Estimates from a network trained on simulations for materials that may not exist.

(102) tetragonal Na4TlSbCl12 surface (I4_1/amd), from the bulk band edges
functional: ML-DFT-HSE06
ionization potential: 8.04 eV